Compound & Space group & Functional & Electron-phonon resistivity at 300 K [μΩ-cm] \\
\hline
cubic ScNb & Pm3̄m & ML-r²SCAN & 61 \\
Fe5Cu & Cmmm & ML-PBEsol & 9.3 \\